According to ML-r2SCAN with HSE06 band edges, Al on Si's site in Zn2SnSiP4 [I-4] (in the growth that favours it most) (remark: further charges may be stable) has a formation energy with Fermi level in mid gap of -0.02 eV.
At the ML-r2SCAN with HSE06 band edges level, interstitial O in BiAlO3 [Pna21] (in the growth that favours it most) (remark: further charges may be stable) shows a formation energy with Fermi level in mid gap of 2.24 eV.
At the ML-r2SCAN+rVV10 with HSE06 band edges level, H_i in ZnMgSe2 [R3m] (at the allowed chemical potentials that minimize its formation energy) (remark: further charges may be stable) shows a formation energy with Fermi level in mid gap of 1.86 eV.
At the ML model of the study of a defect (r2SCAN, against HSE06's band edges) level, Rh_i in AlIn3O6 [R-3] (remark: further charges may be stable) shows a defect's formation energy in mid-gap, under the growth that favours it of 2.83 eV.
According to an ML model of the study of a defect (r2SCAN, against HSE06's band edges), Br_i in Ge9Si [I-4] (remark: further charges may be stable) has a defect's formation energy in mid-gap, under the growth that favours it of 3.60 eV.
According to ML-r2SCAN with HSE06 band edges, B_As in SnBe2SiAs4 [I-4] (at the allowed chemical potentials that minimize its formation energy) (remark: further charges may be stable) has a formation energy with Fermi level in mid gap of 2.47 eV.
At the ML-r2SCAN with HSE06 band edges level, Cr_Ca in langasite-type NbAl3Ca3Si2O14 (at the allowed chemical potentials that minimize its formation energy) (remark: further charges may be stable) shows a formation energy with Fermi level in mid gap of 1.45 eV.
At the ML-r2SCAN with HSE06 band edges level, Al_Mg in ZnMg3O4 [Cm] (at the allowed chemical potentials that minimize its formation energy) (remark: further charges may be stable) shows a formation energy with Fermi level in mid gap of -0.96 eV.
According to an ML model of the study of a defect (r2SCAN, against HSE06's band edges), Pd_i in Sn2Ca2S5 [Cmc21] (remark: further charges may be stable) has a defect's formation energy in mid-gap, under the growth that favours it of 1.06 eV.
According to an ML model of the study of a defect (r2SCAN, against HSE06's band edges), V on Cu's site in Cu2HgGeTeS3 [Cm] (remark: further charges may be stable) has a defect's formation energy in mid-gap, under the growth that favours it of 1.57 eV.
According to an ML model of the study of a defect (r2SCAN, against HSE06's band edges), F_Te in cobalt(II) telluride [F-43m] (remark: further charges may be stable) has a defect's formation energy in mid-gap, under the growth that favours it of 2.32 eV.
According to ML-r2SCAN+rVV10 with HSE06 band edges, Vac_Th in ThCuKSe3 [Cmcm] (at the allowed chemical potentials that minimize its formation energy) (remark: further charges may be stable) has a formation energy with Fermi level in mid gap of 1.77 eV.
At the ML-r2SCAN with HSE06 band edges level, interstitial H in Ca3Si8P14 [P21/c] (in the growth that favours it most) (remark: further charges may be stable) shows a formation energy with Fermi level in mid gap of 1.10 eV.
At the ML-r2SCAN with HSE06 band edges level, interstitial Si in CuTlGeS4 [I-4] (in the growth that favours it most) (remark: further charges may be stable) shows a formation energy with Fermi level in mid gap of 2.49 eV.
According to an ML model of the study of a defect (r2SCAN+rVV10, against HSE06's band edges), Sm_Cd in SnCd2SiAs4 [I-4] (remark: further charges may be stable) has a defect's formation energy in mid-gap, under the growth that favours it of 1.69 eV.
According to ML-r2SCAN+rVV10 with HSE06 band edges, F_Se in CsTeSe3 [P21/c] (at the allowed chemical potentials that minimize its formation energy) (remark: further charges may be stable) has a formation energy with Fermi level in mid gap of 0.85 eV.
According to ML-r2SCAN with HSE06 band edges, As_Se in MgSe2 [Pa-3] (at the allowed chemical potentials that minimize its formation energy) (remark: further charges may be stable) has a formation energy with Fermi level in mid gap of 1.57 eV.
According to ML-r2SCAN with HSE06 band edges, P_As in In7AmAs8 [R3] (at the allowed chemical potentials that minimize its formation energy) (remark: further charges may be stable) has a formation energy with Fermi level in mid gap of 0.08 eV.
According to ML-r2SCAN with HSE06 band edges, Ge on K's site in KBa3GeSe3 [I-43m] (in the growth that favours it most) (remark: further charges may be stable) has a formation energy with Fermi level in mid gap of 1.12 eV.
According to ML-r2SCAN+rVV10 with HSE06 band edges, Zn_Al in AlGaAg2Te4 [I-4] (at the allowed chemical potentials that minimize its formation energy) (remark: further charges may be stable) has a formation energy with Fermi level in mid gap of -0.09 eV.
At the ML-r2SCAN with HSE06 band edges level, Na on Li's site in Li3SbO4 [C2/c] (in the growth that favours it most) (remark: further charges may be stable) shows a formation energy with Fermi level in mid gap of 0.23 eV.
At the ML model of the study of a defect (r2SCAN+rVV10, against HSE06's band edges) level, N_As in As2O5Te [C2/c] (remark: further charges may be stable) shows a defect's formation energy in mid-gap, under the growth that favours it of 3.51 eV.
According to ML-r2SCAN with HSE06 band edges, Mo on Bi's site in Y3BiO3 [C2/m] (in the growth that favours it most) (remark: further charges may be stable) has a formation energy with Fermi level in mid gap of 1.42 eV.
At the ML-r2SCAN with HSE06 band edges level, Al on Be's site in BeZnSn2As4 [I-4] (in the growth that favours it most) (remark: further charges may be stable) shows a formation energy with Fermi level in mid gap of 0.22 eV.